Properties predicted by machine learning for known or invented materials

MgPSe3(0001) covered by Nb3Se4(10-10) | ML-r²SCAN+rVV10 (remark: this method failed a lab check) | separation work: 0.8 J m⁻²
V9Bi2IrO8 [P2/m], oxygen vacancy (Va(O)) diffusion, path: the easiest | ML-r²SCAN on a learned potential's paths | barrier height for migration: 1.5 eV